Al₂SbAs (I4̄2d), at 300 K / ML-r²SCAN+rVV10 / lattice thermal conductivity without isotope scattering: 43 W/m·K
Y₂Ge₂O₇ (R3̄), temperature: 300 / ML-r2SCAN meta-GGA / isotropic average of the lattice thermal conductivity tensor at 300 K without isotopic disorder (phonon Boltzmann equation, r2SCAN meta-GGA): 5.2 W/m·K
In₃AsSe₂S (P6̄2c) / ML-r²SCAN+rVV10 / isotropic average of the lattice thermal conductivity tensor at 300 K without isotopic disorder (phonon Boltzmann equation, r2SCAN meta-GGA): 3.4 W/m·K
KNa₃Ba₂Ge₂O₈ (P2), temperature: 300 / ML-r2SCAN meta-GGA / isotropic average of the lattice thermal conductivity tensor at 300 K without isotopic disorder (phonon Boltzmann equation, r2SCAN meta-GGA): 1.13 W/m·K
Ba₂CaTeO₆ (P2₁/c) / ML-r2SCAN meta-GGA / isotropic average of the lattice thermal conductivity tensor at 300 K without isotopic disorder (phonon Boltzmann equation, r2SCAN meta-GGA): 1.71 W/m·K
AlGa2AgHgTe5 (P-1), at 300 K / ML-r²SCAN+rVV10 / lattice thermal conductivity without isotope scattering: 0.80 W/m·K
K₂LaH₅ (Pnma) / ML-r2SCAN meta-GGA / isotropic average of the lattice thermal conductivity tensor at 300 K without isotopic disorder (phonon Boltzmann equation, r2SCAN meta-GGA): 2.54 W/m·K
RbGaH₃ (Imm2), at 300 K / ML-r2SCAN meta-GGA / lattice thermal conductivity without isotope scattering: 1.14 W/m·K